AuLa2Zr2 (C2/m, monoclinic); ML-r²SCAN; interband ε2 (1.25 eV) 39